Estimates, from a fitted model

Table. ML-estimated fundamental gap [eV].
Mn₀.₉₂Mg₀.₀₈VH₂O₅ is 2.09
Cd₂As₃F is 1.25
GdCo₀.₉₇Cd₀.₀₃O₃ (Pnma, no. 62) is 1.38
Hg3S1.6O0.4Cl2 is 2.47
InAs₀.₃₃Sb₀.₆₇ (F4̄3m, no. 216) is 0.12
Al₀.₃₇In₀.₆₃P is 2.23
TaS₀.₅Se₃.₅ is 0.72
Zn₃(NbSe₄)₂ is 1.52
Rb₂HfPd₃O₆ is 1.52
Tl₂SeI₆ is 1.22
Tl₂Ge(SiS₃)₂ is 2.54
CsTi₀.₁₉W₁.₈₁O₆ is 3.26
BaGdO₂(NO₃) is 4.21
AlZnAsS is 2.50
NaRuTeO₆ is 1.13
Ca₁₀Ge₁₅.₀₄Ti₀.₉₆B₆O₅₁ is 4.98